Output of a DFT surrogate for materials that may not exist:

Compound; Symmetry; System; Theory; Remark; Valence band maximum below the vacuum level [eV]
(011) KTa₃O₈ surface; Cmcm; -; ML-r2SCAN; -; 6.8
(111̄) Cr₂Be₂MnSi₂O₁₀ surface; P2₁/c; -; ML-r2SCAN+U; -; 5.4
(010) KTlRe₂O₈ surface; Pmn2₁; -; ML-r2SCAN; -; 7.3
(001) PtTa₂O₆ surface; P2₁2₁2; -; ML-r2SCAN; -; 6.5
(100) BaMgSiS₄ surface; I4/mcm; -; ML-r2SCAN; -; 6.4
CaB2O4; P63; (10-10) surface; ML-r2SCAN; -; 6.3
(010) RbNdHgTe₃ surface; Cmcm; -; ML-r2SCAN+rVV10; 4f levels left out; 3.4
(101̄) LaSc₃S₆ surface; P2₁/m; -; ML-r2SCAN+rVV10; -; 6.1